{"compound": "LaRhY", "space_group": "Pnma", "method": "ML-r²SCAN, quasi-harmonic to first order", "mean linear thermal expansion coefficient at room temperature from r2SCAN [ppm/°C]": 10.5}
{"compound": "Ca3Zr3CrBi4O16", "space_group": "R-3", "method": "ML-r²SCAN", "average linear thermal expansivity at room temperature [ppm/°C]": 8.2}
{"compound": "Be₉Mg₃Po₄O₈", "space_group": "C2/c", "method": "ML-r²SCAN+rVV10, quasi-harmonic to first order", "mean linear thermal expansion coefficient at room temperature from r2SCAN [ppm/°C]": 8.3}
{"compound": "Sn₅Ni₅Ta₄", "space_group": "I-4", "method": "ML-r²SCAN, quasi-harmonic to first order", "mean linear thermal expansion coefficient at room temperature from r2SCAN [ppm/°C]": 7.1}
{"compound": "In₄ZnAlTiN₇", "space_group": "Pnma", "method": "ML-r²SCAN, quasi-harmonic to first order", "mean linear thermal expansion coefficient at room temperature from r2SCAN [ppm/°C]": 4.4}
{"compound": "silver gallium telluride", "space_group": "Ibam", "method": "ML-r²SCAN, quasi-harmonic to first order", "mean linear thermal expansion coefficient at room temperature from r2SCAN [ppm/°C]": 14.5}
{"compound": "Cu₁₂Ga₃Zn₄MnS₁₇", "space_group": "P-1", "method": "ML-r²SCAN", "average linear thermal expansivity at room temperature [ppm/°C]": 9.8}
{"compound": "SnZn₂SrTe₄", "space_group": "P-1", "method": "ML-r²SCAN+rVV10", "average linear thermal expansivity at room temperature [ppm/°C]": 15.6}
{"compound": "lithium scandate", "space_group": "P6₃/mmc", "method": "ML-r²SCAN", "average linear thermal expansivity at room temperature [ppm/°C]": 16.8}
{"compound": "rhodium ditelluride", "space_group": "P-3m1", "method": "ML-r²SCAN+rVV10", "average linear thermal expansivity at room temperature [ppm/°C]": 11.9}
{"compound": "ScBaCs₄Sb₂P", "space_group": "P-1", "method": "ML-r²SCAN+rVV10, quasi-harmonic to first order", "mean linear thermal expansion coefficient at room temperature from r2SCAN [ppm/°C]": 22.6}
{"compound": "NiTa2O6", "space_group": "P42/mnm", "method": "ML-r²SCAN+U", "average linear thermal expansivity at room temperature [ppm/°C]": 5.5}
{"compound": "Ba3Y2O6", "space_group": "Pbam", "method": "ML-r²SCAN", "average linear thermal expansivity at room temperature [ppm/°C]": 11.1}
{"compound": "Co₃In₂Al₉Nb₂", "space_group": "P6₃/mmc", "method": "ML-r²SCAN, quasi-harmonic to first order", "mean linear thermal expansion coefficient at room temperature from r2SCAN [ppm/°C]": 10.2}
{"compound": "PbLaN", "space_group": "P4/nmm", "method": "ML-r²SCAN, quasi-harmonic to first order", "mean linear thermal expansion coefficient at room temperature from r2SCAN [ppm/°C]": 15.7}
{"compound": "InAsSe", "space_group": "Pnma", "method": "ML-r²SCAN+rVV10", "average linear thermal expansivity at room temperature [ppm/°C]": 10.3}